# Learned estimates of DFT results for known or invented materials (not first-principles results)

With ML-r2SCAN, we obtain for Ge1 Nd2 S1 (C2/c) a B0 of 72 GPa.
Calculations on Mg3SiP2S2 (P-4m2) with ML-r2SCAN yield a B0 of 68 GPa.
Calculations on Hf1 N10 Ta5 (Amm2) with ML-r2SCAN yield a B0 of 245 GPa.
With ML-r2SCAN, we obtain for La1 Na2 S4 Y1 (P2/m) a B0 of 45.8 GPa.
With ML-r²SCAN+rVV10, we obtain for Cs2AgYCl6 (Fm-3m) a B0 of 31.2 GPa.
With ML-r²SCAN+rVV10, we obtain for Ca4 Rh1 Sr12 Zn3 (Pmma) a B0 of 17.3 GPa.
Calculations on Er1 Ir4 Sr3 (P4/mmm) with ML-r2SCAN yield a B0 of 84 GPa.
With ML-r2SCAN, we obtain for C2 Ta3 Ti1 (P21/c) a B0 of 242 GPa.